Output of a DFT surrogate

Tm (10-10) deposited on Sr2Ru3O10 (10-1) by ML-r2SCAN+rVV10 -> Φ(Tm) − Φ(Sr2Ru3O10) -1.64 eV
Pm-3m ScPt(110) on P-62m Pd2Ge(10-10) by ML-r2SCAN+rVV10 -> Φ(ScPt) − Φ(Pd2Ge) -0.97 eV
WSi2 (001) deposited on Bi4Se3 (0001) by ML-r2SCAN+rVV10 -> Φ(WSi2) − Φ(Bi4Se3) 0.13 eV
HfB2 (10-11) deposited on VN (100) by ML-r2SCAN+rVV10 -> Φ(HfB2) − Φ(VN) 0.59 eV